These calculated values have been blurred a little, so none is exact.

For the Eb for neutral pair from neutral constituents (energy released on pairing) for the complex formed by a substitutional Sc impurity at the Si site and a substitutional P impurity at the Si site in 4H-SiC (P63mc, hexagonal), the approximate HSE06 value is about 3.05 eV.
Here the Eb for neutral pair from neutral constituents (energy released on pairing) for the complex formed by the N vacancy and a substitutional C impurity at the N site in beta-Si3N4 is given by approximate HSE06 as 1.25 eV.
Evaluating the Eb for neutral pair from neutral constituents (energy released on pairing) for the complex formed by a native F interstitial and a substitutional O impurity at the F site in α-CaF2 with approximate HSE06 gives 2.01 eV.
We consider the complex formed by interstitial F and a substitutional Al impurity at the Zn site in monoclinic InGaZnO4 (P2/m, monoclinic, ordered alloy phase) (remark: F_i can rearrange into a lower defect), for which the approximate HSE06 Eb for neutral pair from neutral constituents (energy released on pairing) is about 2.94 eV.
The approximate HSE06 number for the Eb for neutral pair from neutral constituents (energy released on pairing) of the complex formed by a substitutional Fe impurity at the Ga site and a substitutional B impurity at the Ga site in GaN is about 0.3 eV.
We report the approximate HSE06 Eb for neutral pair from neutral constituents (energy released on pairing) for the complex formed by a Bi substitutional and an Au substitutional in Si as about 1.10 eV.
The Eb for neutral pair from neutral constituents (energy released on pairing) obtained with approximate HSE06 for the complex formed by the O vacancy and a substitutional N impurity at the O site in cuprite (Cu2O) is about 0.1 eV.
Based on approximate HSE06, the Eb for neutral pair from neutral constituents (energy released on pairing) for Mg on Ga's site next to Si on As's site in zinc-blende GaAs (F-43m) is estimated at about -0.40 eV.
With the approximate HSE06 functional, the Eb for neutral pair from neutral constituents (energy released on pairing) for O on As's site next to Te on As's site in zinc-blende AlAs (F-43m) (remark: the host may rearrange around O_As–Te_As(0)) works out to about 2.0 eV.
Estimated Eb for neutral pair from neutral constituents (energy released on pairing) for Ti on Si's site next to interstitial N in 4H-SiC (P63mc) (remark: Ti_Si–N_i can rearrange into a lower defect; N_i can rearrange into a lower defect) (approximate HSE06): 0.93 eV.
If you need the Eb for neutral pair from neutral constituents (energy released on pairing) for the complex formed by a substitutional Re impurity at the Mo site and a substitutional O impurity at the S site in molybdenite (MoS2) (P63/mmc, hexagonal) (remark: the donor level of Re_Mo is probably too deep), approximate HSE06 gives 0.11 eV.
Based on approximate HSE06, the Eb for neutral pair from neutral constituents (energy released on pairing) for the complex formed by a P substitutional and a Ge substitutional in Si is estimated at 0.54 eV.
Our approximate HSE06 estimate of the Eb for neutral pair from neutral constituents (energy released on pairing) for the complex formed by interstitial H and a substitutional Mn impurity at the Ga site in GaN is 2.8 eV.
In the case of Ca on Ga's site next to a vacancy of O in β-Ga2O3 (C2/m), the Eb for neutral pair from neutral constituents (energy released on pairing) from approximate HSE06 is about 1.81 eV.
